| Crystal | Symmetry | Functional | Δn(589 nm) |
|---|---|---|---|
| orthorhombic HfI₂N₂Ti | Pmm2, no. 25 | ML-r2SCAN+rVV10 shifted to the HSE06 gap | 0.58 |
| C17H13NO3 | P-1 | ML-r2SCAN+rVV10 shifted to the HSE06 gap | 0.58 |
| monoclinic Ag₂AsNaSSe₃ | Cm, no. 8 | ML-r2SCAN+rVV10 shifted to the HSE06 gap | 0.51 |
| triclinic O₄₈SbV₁₆Zn₁₅ | P1, no. 1 | ML-r2SCAN+U shifted to the HSE06 gap | 0.39 |
| rhombohedral CoO₆Rb₂Se₂ | R3̄m, no. 166 | ML-r2SCAN shifted to the HSE06 gap | 0.159 |
| BaCdCaMoO6 | Cm | ML-r2SCAN shifted to the HSE06 gap | 0.026 |
| monoclinic tin gallium bromide SnGaBr₄ | C2/m, no. 12 | ML-r2SCAN+rVV10 shifted to the HSE06 gap | 0.123 |
| orthorhombic rubidium silver bromide Rb₂AgBr₃ | Pnma, no. 62 | ML-r2SCAN+rVV10 shifted to the HSE06 gap | 0.0174 |
| orthorhombic AsO₄PbRb | Pnma, no. 62 | ML-r2SCAN shifted to the HSE06 gap | 0.033 |
| monoclinic Ag₇O₄₅Tc₂Ti₁₀U₇ | P2₁/c, no. 14 | ML-r2SCAN+U shifted to the HSE06 gap | 0.177 |
| monoclinic AsCu₂O₇V | C2, no. 5 | ML-r2SCAN shifted to the HSE06 gap | 0.194 |
| monoclinic neptunium aluminum oxide Np₅Al₂O₁₂ | C2, no. 5 | ML-r2SCAN+U shifted to the HSE06 gap | 0.51 |
| tetragonal I₂MoO₆ | P4₂/mnm, no. 136 | ML-r2SCAN+U shifted to the HSE06 gap | 0.50 |
| trigonal Cl₆FeLiTe | P312, no. 149 | ML-r2SCAN shifted to the HSE06 gap + spin-orbit coupling | 0.115 |
| C13H15NO2 | P-1 | ML-r2SCAN+rVV10 shifted to the HSE06 gap | 0.36 |
| ScMoO4Cl | C2/m | ML-r2SCAN shifted to the HSE06 gap | 0.075 |